Q: What does ML-HSE06 with spin–orbit coupling give for In0.6875Ga0.3125As/In0.25Ga0.75As0.3125Sb0.6875 on GaSb(001) (remark: this method failed a lab check)?
A: The hole barrier from the first layer into the second is -0.35 eV.

Q: What does ML-r2SCAN+rVV10 give for bilayer VNi2Se3 (remark: this method failed a lab check)?
A: The work of separation is 0.355 J/m².

Task: estimate the ML model of a dielectric-dependent hybrid with spin–orbit coupling result for β-Al0.5In0.5GaO3/β-In0.5Ga1.5O3 on β-Al0.25Ga1.75O3(−201) (remark: this method failed a lab check).
Answer: hole barrier from the first layer into the second 0.08 eV

Task: estimate the ML-r2SCAN+rVV10 result for Cd3Se2S (Cmc21, orthorhombic).
Answer: formation energy -0.75 eV/atom

Task: estimate the ML-DFT-r2SCAN result for the (100) face of W15Ag4Cr12Ti9Yb6 (C2/m, monoclinic).
Answer: surface energy 1.19 J/m2

Q: What does ML-DFT-r2SCAN give for the (10-1) face of La2Cr3Cu2Se2Cl6 (P-1, triclinic)?
A: The ionization potential is 4.39 eV.

Q: What does ML-HSE06 with spin–orbit coupling give for the InxGa1−xAs (x = 0.0625)–Al0.625Ga0.375As0.625Sb0.375 heterointerface, pseudomorphic on InP(001) (remark: this method failed a lab check)?
A: The electron barrier from the first layer into the second is 0.79 eV.

Task: estimate the ML-DFT-r2SCAN result for Ga in W at 400 K.
Answer: free energy of segregation to grain boundaries -1.02 eV

Task: estimate the ML-r2SCAN+rVV10 result for BiSn2Cd (R3m, rhombohedral).
Answer: plasma frequency 7.27 eV

Q: What does ML-r2SCAN on a learned potential's paths give for scandium vacancy hopping in AlCoSc (Amm2, orthorhombic) (path: the easiest)?
A: The migration barrier is 1.13 eV.

Q: What does ML-DFT-r2SCAN give for RuVLiSi (F-43m, cubic)?
A: The electron effective mass is 0.43 m_e.

Task: estimate the ML-r2SCAN with HSE06 band edges result for interstitial nickel (Ni_i) in CdNi5O6 (C2/m, monoclinic) (at the allowed chemical potentials that minimize its formation energy) (remark: further charges may be stable).
Answer: formation energy with Fermi level in mid gap 3.54 eV

Task: estimate the ML-DFT-r2SCAN result for Cu2Pd (P-3m1).
Answer: resistivity at 300 K 2.79 μΩ cm

Task: estimate the ML-DFT-r2SCAN result for RhSc2Si2 (C2/m, monoclinic).
Answer: shear modulus 77 GPa

Task: estimate the ML model of a dielectric-dependent hybrid with spin–orbit coupling result for the calcium hafnate–CaxPb1−xSnO3 (x = 0.5) heterointerface, pseudomorphic on SrTiO3(001) (remark: this method failed a lab check).
Answer: electron barrier from the first layer into the second -2.12 eV

Q: What does ML-DFT-HSE06 give for Cr2SrTe4 (Imma, orthorhombic)?
A: The predicted band gap is 0.00 eV.